| Crystal | Functional | Remark | Result |
|---|---|---|---|
| Hg0.3125Zn0.375Cd0.3125Se/In0.1875Al0.8125As0.875Sb0.125 on In0.375Al0.625As(001) | ML-HSE06 with spin–orbit coupling | this method failed a lab check | conduction band offset ΔEc (positive if lower in Hg₀.₃₁₂₅Zn₀.₃₇₅Cd₀.₃₁₂₅Se) 1.15 eV |
| InₓAl₁₋ₓN (x = 0.0625)/AlₓGa₁₋ₓN (x = 0.4375) heterostructure, strained to In₀.₀₆₂₅Al₀.₉₃₇₅N (0001) | ML-HSE06 with spin–orbit coupling | this method failed a lab check | conduction band offset ΔEc (positive if lower in In₀.₀₆₂₅Al₀.₉₃₇₅N) -0.47 eV |
| Si₁₋ₓGeₓ (x = 0.90625)/Si₁₋ₓGeₓ (x = 0.5625) heterostructure, strained to In₀.₅₆₂₅Al₀.₄₃₇₅P (001) | ML-HSE06 with spin–orbit coupling | this method failed a lab check | conduction band offset ΔEc (positive if lower in Si₀.₀₉₃₇₅Ge₀.₉₀₆₂₅) -0.20 eV |
| Si0.09375Ge0.90625/In0.125Ga0.875P on Al0.4375Ga0.5625P(001) | ML-HSE06 with spin–orbit coupling | this method failed a lab check | conduction band offset ΔEc (positive if lower in Si₀.₀₉₃₇₅Ge₀.₉₀₆₂₅) 0.23 eV |
| In₀.₇₅Al₀.₁₈₇₅Ga₀.₀₆₂₅As/In₀.₅Al₀.₄₃₇₅Ga₀.₀₆₂₅As₀.₈₇₅Sb₀.₁₂₅ heterostructure, strained to InP (001) | ML-HSE06 with spin–orbit coupling | this method failed a lab check | conduction band offset ΔEc (positive if lower in In₀.₇₅Al₀.₁₈₇₅Ga₀.₀₆₂₅As) 0.34 eV |
| Hg₀.₁₂₅Zn₀.₈₇₅S₀.₅₆₂₅Se₀.₄₃₇₅/InP heterostructure, strained to InP (110) | ML-HSE06 with spin–orbit coupling | this method failed a lab check | conduction band offset ΔEc (positive if lower in Hg₀.₁₂₅Zn₀.₈₇₅S₀.₅₆₂₅Se₀.₄₃₇₅) 0.14 eV |
| In₀.₅Ga₀.₅As₀.₆₂₅Sb₀.₃₇₅/AlₓGa₁₋ₓSb (x = 0.125) heterostructure, strained to In₀.₂₅Al₀.₇₅As (001) | ML-HSE06 with spin–orbit coupling | this method failed a lab check | conduction band offset ΔEc (positive if lower in In₀.₅Ga₀.₅As₀.₆₂₅Sb₀.₃₇₅) 0.53 eV |
| InₓGa₁₋ₓP (x = 0.6875)/Al₀.₁₂₅Ga₀.₈₇₅As₀.₆₂₅Sb₀.₃₇₅ heterostructure, strained to GaAs (001) | ML-HSE06 with spin–orbit coupling | this method failed a lab check | conduction band offset ΔEc (positive if lower in In₀.₆₈₇₅Ga₀.₃₁₂₅P) 0.23 eV |
| Si0.21875Ge0.78125/In0.5625Ga0.4375As on InP(110) | ML-HSE06 with spin–orbit coupling | this method failed a lab check | conduction band offset ΔEc (positive if lower in Si₀.₂₁₈₇₅Ge₀.₇₈₁₂₅) -0.03 eV |
| In₀.₂₅Al₀.₆₈₇₅Ga₀.₀₆₂₅N/AlₓGa₁₋ₓN (x = 0.3125) heterostructure, strained to Al₀.₃₇₅Ga₀.₆₂₅N (101̄0) | ML-HSE06 with spin–orbit coupling | this method failed a lab check | conduction band offset ΔEc (positive if lower in In₀.₂₅Al₀.₆₈₇₅Ga₀.₀₆₂₅N) 0.35 eV |
| HgₓZn₁₋ₓS (x = 0.3125)/GaAs₁₋ₓSbₓ (x = 0.4375) heterostructure, strained to InP (001) | ML-HSE06 with spin–orbit coupling | this method failed a lab check | conduction band offset ΔEc (positive if lower in Hg₀.₃₁₂₅Zn₀.₆₈₇₅S) 0.34 eV |
| In₀.₁₈₇₅Ga₀.₈₁₂₅As₀.₆₈₇₅Sb₀.₃₁₂₅/In₀.₀₆₂₅Al₀.₉₃₇₅As₀.₅₆₂₅Sb₀.₄₃₇₅ heterostructure, strained to GaAs (001) | ML-HSE06 with spin–orbit coupling | this method failed a lab check | conduction band offset ΔEc (positive if lower in In₀.₁₈₇₅Ga₀.₈₁₂₅As₀.₆₈₇₅Sb₀.₃₁₂₅) 0.11 eV |